Surrogate-model predictions

When PtGe(001) (Pnma) covered by RhTe(101̄0) (P6₃/mmc) is calculated with ML-r2SCAN+rVV10, the work of separation W_sep is 1.1 J/m².

When baddeleyite-type ZrO₂(1̄11) with a La(111) overlayer is calculated with ML-r2SCAN+rVV10 (remark: this method failed a lab check: a work of adhesion's change between two substrates), the work of separation W_sep is 1.5 J/m².

When I4/mmm NbPd3(112) on R-3 ZnSnF6(01-12) is calculated with ML-r2SCAN+rVV10 (remark: this method failed a lab check: work of separation), the work of separation W_sep is 1 J/m².

When P-3m1 ZrTe2(0001) on Pm-3m FeNi3(110) is calculated with ML-r2SCAN+rVV10, the work of separation W_sep is 1.8 J/m².

We ran ML-r2SCAN+rVV10 on NiSb₂(010) (Pnnm) covered by DyH₂(111) (Fm3̄m) and found that its work of separation W_sep is 1.5 J/m².

We ran ML-r2SCAN+rVV10 on LaH₂(111) (Fm3̄m) covered by Fe(111) (Im3̄m) and found that its work of separation W_sep is 2.9 J/m².

When Pd₅B₂(100) (C2/c) covered by In(101) (I4/mmm) is calculated with ML-r2SCAN+rVV10, the work of separation W_sep is 2.8 J/m².

When Sm₂O₂Se(011̄1) (P3̄m1) covered by RhTe(101̄0) (P6₃/mmc) is calculated with ML-r2SCAN+rVV10 (remark: this method failed a lab check: work of separation), the work of separation W_sep is 0.4 J/m².

We ran ML-r2SCAN+rVV10 on F-43m AlSb(100) on Fm-3m CaS(100) and found that its work of separation W_sep is 0.5 J/m².

We ran ML-r2SCAN+rVV10 on BaF₂(110) (Fm3̄m) covered by BN(110) (F4̄3m) and found that its work of separation W_sep is 0.8 J/m².

When CaSnO₃(001) (Pnma) covered by LaFeO₃(100) (Pnma) is calculated with ML-r2SCAN+rVV10, the work of separation W_sep is 3 J/m².

We ran ML-r2SCAN+rVV10 on Pm-3m TiIr3(100) on I4/mcm Ta2B(001) and found that its work of separation W_sep is 6.2 J/m².